crystal; space group; method; result
Sc5V5Sn3Ge2C5; P3m1; ML-DFT-r2SCAN; DOS(EF) 0.448 per eV per atom
ScFe4As12; Im-3; ML-DFT-r2SCAN; real part of the dielectric constant at a wavelength of 633 nm 22.4